Within ML-r2SCAN + spin-orbit coupling, the cesium lithium tantalum oxide CsLi₆TaO₆ [R-3m] is found to have an energy separation of the spin-split valence bands of 0.00 meV.